Surrogate-model predictions

1. monoclinic HfO2 in P21/c, B on Hf's site next to In on Hf's site: ML-HSE06 (remark: shallow levels aren't counted) (0/2-) transition level below the conduction band 4.31 eV
2. monoclinic ZrO2 in P21/c, Fe on Zr's site next to Hf on Zr's site: surrogate HSE06 (remark: shallow levels aren't counted) (0/-) acceptor level above the valence band 1.26 eV
3. β-Ga2O3, Ni on the Ga site next to Ta on the Ga site: ML-HSE06 (remark: shallow levels aren't counted) (+/0) donor level above the valence band 3.7 eV
4. alpha-GaN, S on the N site next to the F interstitial: surrogate HSE06 (remark: shallow levels aren't counted) (2+/0) transition level below the conduction band 2.94 eV
5. 4H-SiC, As on the C site next to Mg on the C site: estimated HSE06 (remark: shallow levels aren't counted) (0/-) acceptor level above the valence band 1.69 eV
6. corundum (Al2O3), F on the O site next to Mo on the Al site: surrogate HSE06 (remark: shallow levels aren't counted) (3+/2+) triple donor level above the valence band 2.18 eV
7. ZB GaAs, Ga monovacancy next to the Co interstitial: ML-estimated HSE06 (remark: shallow levels aren't counted) (0/-) acceptor level above the valence band 0.17 eV
8. diamond cubic Si in Fd-3m, B on Si's site next to Pd on Si's site: estimated HSE06 complex binding energy (positive means attraction) for (B(Si)-Pd(Si))[-] from B(Si)[-] + Pd(Si)[0] 0.1 eV
9. wurtzite AlN in P63mc, Mo on Al's site next to Sn on Al's site: surrogate HSE06 complex binding energy (positive means attraction) for (Mo(Al)-Sn(Al))[2+] from Mo(Al)[+] + Sn(Al)[+] -0.43 eV
10. cubic C in No. 227, substitutional B next to substitutional Li: surrogate HSE06 (remark: shallow levels aren't counted) (0/-) acceptor level above the valence band 2.14 eV